Approximate values: calculated results with some random noise added.

For the Hf_Al–C_O complex in α-Al2O3 (remark: C_O–Hf_Al(+5) may not be converged; the host may rearrange around C_O–Hf_Al(+5); C_O(+4) may not be converged), approximate HSE gives the binding energy (C_O^{4+} + Hf_Al^{+} → (C_O-Hf_Al)^{5+}, isolated defects minus complex) as about -1.44 eV.
We consider the O_i–S_O complex in monoclinic HfO2 (remark: S_O–O_i(+2) has rearranged away from the named sites), for which the approximate HSE binding energy (E_F at midgap, isolated defects minus complex) is about 1.59 eV.
For a system consisting of the Bi_Si–Au_Si complex in diamond cubic Si (Fd-3m, #227), the approximate HSE binding energy (Au_Si^{-} + Bi_Si^{+} → (Au_Si-Bi_Si)^{0}, isolated defects minus complex) is about 0.99 eV.
The approximate HSE prediction for the binding energy (P_In^{+} + Zn_In^{-} → (P_In-Zn_In)^{0}, isolated defects minus complex) of the Zn_In–P_In complex in zincblende InP is -0.1 eV.
The short answer is that the approximate HSE binding energy (E_F at the VBM, isolated defects minus complex) for the Sc_Ga–Fe_Ga complex in wurtzite GaN is about 0.35 eV.
For the Ni_i–Sb_Si complex in diamond cubic Si, the binding energy (E_F at the CBM, isolated defects minus complex) at the approximate HSE level of theory is about -0.2 eV.
The approximate PBE0 data give the binding energy (Al_Sn^{-} + v_O^{2+} → (Al_Sn-v_O)^{+}, isolated defects minus complex) for Al on Sn's site next to a vacancy of O in rutile SnO2 (P42/mnm) as about 1.6 eV.
The binding energy (N_O^{+} + Sn_Ga^{+} → (N_O-Sn_Ga)^{2+}, isolated defects minus complex) for the Sn_Ga–N_O complex in monoclinic Ga2O3, according to approximate r²SCAN, is about -0.5 eV.
For the binding energy (Li_Zn^{-} + v_Ga^{2-} → (Li_Zn-v_Ga)^{3-}, isolated defects minus complex) for Li on Zn's site next to a vacancy of Ga in InGaZnO4 (P2/m, an ordered alloy) (remark: Li_Zn–v_Ga(-3) can rearrange into a lower defect; Li_Zn–v_Ga can rearrange into a lower defect; v_Ga(-2) can rearrange into a lower defect; v_Ga can rearrange into a lower defect), the approximate HSE value is about -0.6 eV.
For the Y_Zr–Ta_Zr complex in monoclinic ZrO2, the binding energy (Ta_Zr^{+} + Y_Zr^{-} → (Ta_Zr-Y_Zr)^{0}, isolated defects minus complex) expected from approximate HSE is 0.46 eV.
For the v_Ga–O_N complex in wurtzite GaN (P63mc, #186), approximate HSE gives the binding energy (O_N^{+} + v_Ga^{0} → (O_N-v_Ga)^{+}, isolated defects minus complex) as 1.02 eV.
Applied to the Ta_Hf–Al_Zr complex in ordered Hf0.5Zr0.5O2 (Pc, #7, an ordered alloy), approximate HSE gives the binding energy (Al_Zr^{-} + Ta_Hf^{0} → (Al_Zr-Ta_Hf)^{-}, isolated defects minus complex) as 0.05 eV.
In approximate HSE, the binding energy (E_F at midgap, isolated defects minus complex) associated with C on O's site next to La on Al's site in α-Al2O3 (R-3c) is about 0.85 eV.
For Al on Ge's site next to P on Ge's site in alpha-quartz GeO2 (P3121), the binding energy (Al_Ge^{-} + P_Ge^{+} → (Al_Ge-P_Ge)^{0}, isolated defects minus complex) at the approximate PBE0 level of theory is about 1.25 eV.
In the approximate HSE description of the O_i–Zr_Hf complex in ferroelectric orthorhombic HfO2, the binding energy (Zr_Hf^{0} + O_i^{2-} → (Zr_Hf-O_i)^{2-}, isolated defects minus complex) is -0.4 eV.
The entry for the v_O–Ga_Zr complex in monoclinic ZrO2 (P21/c, #14) records the approximate r²SCAN binding energy (Ga_Zr^{-} + v_O^{2+} → (Ga_Zr-v_O)^{+}, isolated defects minus complex) as about 1.39 eV.
For the N_O–Hf_Zr complex in m-ZrO2, the approximate HSE binding energy (Hf_Zr^{0} + N_O^{-} → (Hf_Zr-N_O)^{-}, isolated defects minus complex) is 0.28 eV.
Here the binding energy (E_F at midgap, isolated defects minus complex) for the v_C–Sc_Si complex in 4H-SiC is given by approximate HSE as 2.61 eV.
